# Values estimated by a neural network for materials that may not exist (not first-principles results)

NaTl2BSe3 (space group No. 11) | ML-DFT-HSE06 | estimated spin-orbit-corrected direct band-gap energy 1.58 eV
Rb3Y2AcSe6 (space group No. 12) | ML-DFT-HSE06 | estimated spin-orbit-corrected direct band-gap energy 3.24 eV